Q: What does ML-DFT (r2SCAN) give for Mo7OsS16 in C2?
A: The r2SCAN-calculated ε_inf is 13.

Task: estimate the ML-DFT (r2SCAN) result for HgCu2GeTe4 in Pmn2_1.
Answer: r2SCAN-calculated ε_inf 16

Task: estimate the ML-DFT (r2SCAN) result for strontium gallate (SrGa2O4) in P6_322.
Answer: r2SCAN-calculated ε_inf 3.1

Q: What does ML-hybrid DFT (HSE06) give for MoNpF8 in P2_12_12_1?
A: The electronic dielectric constant is 2.6.

Task: estimate the ML-hybrid DFT (HSE06) result for Rh2GaLi3O6 in C2/m.
Answer: electronic dielectric constant 4.6

Q: What does ML-DFT (r2SCAN) give for Ni2K2Si2O7 in P-31m?
A: The r2SCAN-calculated ε_inf is 3.2.

Task: estimate the ML-DFT (r2SCAN) result for W3SeS5 in C2/m.
Answer: r2SCAN-calculated ε_inf 11

Task: estimate the ML-DFT (r2SCAN) result for Al2TeS2 in I41md.
Answer: r2SCAN-calculated ε_inf 5.1

Task: estimate the ML-hybrid DFT (HSE06) result for Nd4N2Se3 in C2/c.
Answer: electronic dielectric constant 6.7

Q: What does ML-DFT (r2SCAN) give for CsBiS2O8 in R-3?
A: The r2SCAN-calculated ε_inf is 2.8.

Q: What does ML-hybrid DFT (HSE06) give for IrGe7O16 in Immm?
A: The electronic dielectric constant is 4.3.

Task: estimate the ML-hybrid DFT (HSE06) result for cesium hexabromoplatinate(IV) (Cs2PtBr6) in Fm-3m.
Answer: electronic dielectric constant 3.7

Task: estimate the ML-DFT (r2SCAN) result for TaRb3Se4 in Pnma.
Answer: r2SCAN-calculated ε_inf 3.8

Task: estimate the ML-DFT (r2SCAN) result for Ag3Ga2In5Zn2Se14 in P-1.
Answer: r2SCAN-calculated ε_inf 7.2

Task: estimate the ML-hybrid DFT (HSE06) result for KLiN2H4 in Pnma.
Answer: electronic dielectric constant 2.5

Q: What does ML-hybrid DFT (HSE06) give for GdErH2Se2O2 in P-1?
A: The electronic dielectric constant is 5.1.

Q: What does ML-hybrid DFT (HSE06) give for Ga5Mg2Li4Si2SbTe10 in P2/c?
A: The electronic dielectric constant is 9.

Q: What does ML-r2SCAN+U and HSE06 give for CuNb2Sr3O9 in P-3m1?
A: The electronic dielectric constant is 4.5.

Q: What does ML-r2SCAN+U and HSE06 give for HfWO4 in Cmmm?
A: The electronic dielectric constant is 5.2.

Q: What does ML-hybrid DFT (HSE06) give for LiGaS2O8 in C2/m?
A: The electronic dielectric constant is 2.6.

Q: What does ML-HSE06, on the structure from r2SCAN give for GeV4Te4S4 in F-43m?
A: The HSE06 electronic dielectric constant is 11.

Task: estimate the ML-r2SCAN0 result for MgCdZnO3 in Pna21.
Answer: electronic dielectric constant 3.4

Task: estimate the ML-r2SCAN and r2SCAN+rVV10 result for Ge8Se7O in P-1.
Answer: electronic dielectric constant 11

Q: What does ML-r2SCAN and r2SCAN+rVV10 give for In3Al6NaAs3P21 in P1?
A: The electronic dielectric constant is 9.